Crystal; Symmetry; Functional; Remark; Result
amorphous InN0.27O1.09/4H-SiC heterojunction; -; ML-r2SCAN with hybrid band edges; "a learned potential made the glass; this method failed a lab check"; conduction band offset E_c(In1O1.09N0.27) − E_c(4H-SiC) -1.85 eV
Y6Be3AgPt10; #8; ML-DFT (r2SCAN); -; bulk modulus B_0 134 GPa
ZnSe/In0.6875Ga0.3125As0.4375P0.5625 on GaP0.875Sb0.125(110); -; ML-HSE06+SOC; this method failed a lab check; valence band offset E_v(ZnSe) − E_v(In0.6875Ga0.3125As0.4375P0.5625) -0.90 eV
amorphous Si51N49 at 2.604 g/cm³; -; ML-DFT (r2SCAN); a learned potential made the glass; dielectric constant κ (static) 9.7